Surrogate-model predictions

Calculations on C2/m CuAl(10-1) on I41/amd Sn(110) with estimated r2SCAN+rVV10 yield a work of separation of 1.78 J/m².
With estimated r2SCAN+rVV10, we obtain for HfW2(100) [Fd-3m] deposited on SrGa4(112) [I4/mmm] a work of separation of 3.27 J/m².
Calculations on P4/mcc NbTe4(111) on P-62m Pd2Si(10-10) with estimated r2SCAN+rVV10 yield a work of separation of 1.59 J/m².
With estimated r2SCAN+rVV10, we obtain for YOF(01-12) [R-3m] deposited on KLuS2(0001) [R-3m] a work of separation of 0.32 J/m².
With estimated r2SCAN+rVV10, we obtain for Rh(111) bonded to wurtzite-structured GaN(10−10) (remark: this method failed its lab check) a work of separation of 2.52 J/m².
With estimated r2SCAN+rVV10, we obtain for Cd(0001) on ScB2(10−11) (aluminium diboride structure) (remark: this method has passed no lab check, and failed one on pairs that react) a work of separation of 1.56 J/m².
With estimated r2SCAN+rVV10, we obtain for P3121 IrGe4(10-11) on Pna21 ZnCl2(110) (remark: this method failed a lab check: work of separation) a work of separation of 0.41 J/m².
With estimated r2SCAN+rVV10, we obtain for V2C(111) [Pbcn] deposited on LiOH(001) [P4/nmm] (remark: this method failed a lab check: work of separation) a work of separation of 1.1 J/m².
Calculations on K2Te(110) [Fm-3m] deposited on SrZnO2(001) [Pnma] with estimated r2SCAN+rVV10 yield a work of separation of 0.91 J/m².
Calculations on I4/mcm Ta5Si3(211) on P63/mmc Hf(0001) with estimated r2SCAN+rVV10 yield a work of separation of 4.07 J/m².
Calculations on Th(110) [Fm-3m] deposited on Mo5Ge3(110) [I4/mcm] with estimated r2SCAN+rVV10 yield a work of separation of 2.92 J/m².
With estimated r2SCAN+rVV10, we obtain for Ni(111) bonded to ZrO2(−111) (baddeleyite type) (remark: this method failed a lab check: a work of adhesion's change between two substrates) a work of separation of 1.47 J/m².
With estimated r2SCAN+rVV10, we obtain for NbO(100) [Pm-3m] deposited on Mg(10-11) [P6_3/mmc] a work of separation of 2.25 J/m².
With estimated r2SCAN+rVV10, we obtain for Ni2Si(001) [Pnma] deposited on CaO(100) [Fm-3m] (remark: this method failed a lab check: work of separation) a work of separation of 1.04 J/m².
Calculations on P4/mmm Sr2Nb5O9(001) on P4/nmm LaCuOSe(102) with estimated r2SCAN+rVV10 (remark: this method failed a lab check: work of separation) yield a work of separation of 1.2 J/m².
With estimated r2SCAN+rVV10, we obtain for P4/mmm FePt(100) on Pbam Y4C5(110) a work of separation of 2.98 J/m².
With estimated r2SCAN+rVV10, we obtain for Ti3Se4(10-10) [P6_3/m] deposited on SiO2(100) [P4_12_12] (remark: this method failed a lab check: work of separation) a work of separation of 1.74 J/m².
With estimated r2SCAN+rVV10, we obtain for Mo3Ge(110) [Pm-3n] deposited on HfO2(001) [P4_2/nmc] (remark: this method failed a lab check: work of separation) a work of separation of 2.05 J/m².
With estimated r2SCAN+rVV10, we obtain for Cu2MgSiS4(010) [Pmn2_1] deposited on BaO(100) [Fm-3m] a work of separation of 0.44 J/m².
Calculations on Ti2GaN(10-10) [P6_3/mmc] deposited on MgAu(110) [Pm-3m] with estimated r2SCAN+rVV10 yield a work of separation of 1.33 J/m².
With estimated r2SCAN+rVV10, we obtain for Au(111) [Fm-3m] deposited on Bi2O2Se(112) [I4/mmm] (remark: this method failed a lab check: work of separation) a work of separation of 0.92 J/m².
With estimated r2SCAN+rVV10, we obtain for CuAu(110) [P4/mmm] deposited on TiO2(110) [P4_2/mnm] (remark: this method failed a lab check: work of separation) a work of separation of 0.88 J/m².
Calculations on Zr(0001) on Mg-ended MgB2(0001) (aluminium diboride structure) with estimated r2SCAN+rVV10 (remark: this method has passed no lab check, and failed one on pairs that react) yield a work of separation of 2.61 J/m².
Calculations on TiH2(101) [I4/mmm] deposited on Pt3Ge(101) [I4/mcm] with estimated r2SCAN+rVV10 yield a work of separation of 2.64 J/m².